ML-r2SCAN+rVV10 with HSE06 band edges predicts that Ta(110) on NdN(100) (remark: this method failed a lab check; 4f levels left out) has an electron injection barrier of -0.49 eV.